These calculated values have been blurred a little, so none is exact

Within approximate DFT-HSE06, F on O's site next to N on O's site in hexagonal La2O3 (P-3m1) (remark: the host may rearrange around F_O–N_O(+6); F_O–N_O(+6) may not be converged; the host may rearrange around F_O–N_O(+5); F_O–N_O(+5) may not be converged) is found to have a transition level above valence band (+6/+5) of 0.51 eV.